Formula & Functional & Remark & Young's modulus [GPa] \\
\hline
glassy Hf$_8$K$_{56}$O$_{13}$Si$_{23}$ (density 2.024 g/cm³) & ML-r²SCAN+rVV10 & a learned potential made the glass & 22 \\
amorphous Co34Si53N13 at 2.708 g/cm³ & ML-r²SCAN+rVV10 & a learned potential made the glass & 195 \\